Machine-learning estimates, not calculations

According to surrogate HSE06, substitutional N on the S site adjacent to a Fe interstitial in zinc-blende ZnS (remark: shallow levels aren't counted) has a transition level above valence band (0/-1) of 2.77 eV.
At the ML-estimated HSE06 level, interstitial C (Cᵢ) diffusion in θ-Al₂O₃ (q=+4) shows a migration barrier of 1.6 eV.